Estimates, from a fitted model

Columns: ML-estimated melting point [kelvins]; ML-estimated thermal conductivity κ [W/(m K)]; ML-estimated formation enthalpy [eV per atom]
cubic Mg1 Sb2 (Fd-3m) | 840, 3.63, -0.25
Sn0.8Ge0.2O2 | 1800, 31.6, -1.96
BaYIn2 | 1300, 8.6, -0.53
Os1 Si2 | 1900, 19.9, -0.39
Na3 Sb1 Te3 | 800, 0.61, -0.72
trigonal Fe2 Tc1 (P-31m) | 1700, 19.3, 0.01
Sn0.7Ge0.3 | 610, 5.3, 0.02
La2 S1 | 1900, 10.8, -1.52
Gd6 S11 Sn2 | 1600, 0.92, -1.88
Gd1 Pd5 | 1900, 33.1, -0.50
Ca1 Os2 | 2200, 14.4, -0.03
Ag1 P2 Sb1 Se6 | 770, 1.20, -0.19
As0.4W3.6 | 2700, 16.5, 0.01
Al1 Rb3 Sb1 Te7 | 790, 0.408, -0.68
AgHgBr3 | 520, 0.300, -0.55
Ba2 Br1 F15 Mg3 | 940, 1.48, -3.23
Fe2 Hf1 O5 | 1900, 5.9, -2.45
As2 Ge1 Rb2 S6 | 760, 0.92, -0.69
K3 Se3 Sn1 | 960, 0.80, -1.16
Si1 Ta3 | 2600, 12.5, -0.35
P1 Si5 Sr5 | 1500, 1.81, -0.62
Gd0.08Y1.92Rh3Ge | 1900, 16.4, -0.88
Te0.9Se0.1 | 670, 1.25, -0.03
Mg2 N3 | 1200, 9.6, -0.37